# ML estimates

When SbSe glass (atomic ratio Sb:Se = 12:88) is calculated with ML-r2SCAN with HSE06's shift (remark: a learned potential made the glass; this method failed a lab check), the estimated optical band gap Eg from the Tauc plot is 1.3 eV.
We ran ML-r2SCAN with HSE06's shift on AsSbSe glass (atomic ratio As:Sb:Se = 4:27:69) (remark: a learned potential made the glass; this method failed a lab check) and found that its estimated optical band gap Eg from the Tauc plot is 1.2 eV.
We ran ML-r2SCAN with HSE06's shift on La19.8B14.4Al4.1Na2.9O58.8 glass (remark: a learned potential made the glass; this method failed a lab check) and found that its estimated optical band gap Eg from the Tauc plot is 5.9 eV.
We ran ML-r2SCAN with HSE06's shift on Hf–Sc–Zr–Y–O–N glass (30 at.% Hf, 3.9 at.% Sc, 2.8 at.% Zr, 2.8 at.% Y, 30.3 at.% O and 30.3 at.% N) (remark: a learned potential made the glass; this method failed a lab check) and found that its estimated optical band gap Eg from the Tauc plot is 3.2 eV.